Estimated by a model fitted to DFT

According to estimated HSE06, boron-site indium adjacent to a hydrogen interstitial defect in hexagonal boron nitride (remark: shallow levels aren't counted) has a trap depth E_c − E_t (+1/-1) of 2.41 eV.